amorphous Ga2Mg2O5 on GaN
functional: ML-r2SCAN with hybrid band edges
remark: a learned potential made the glass; this method failed a lab check
CBO (Ga2Mg2O5 relative to GaN): 0.61 eV

RuPdGe4 in R-3m
functional: ML-r2SCAN
Drude plasma frequency: 5.30 eV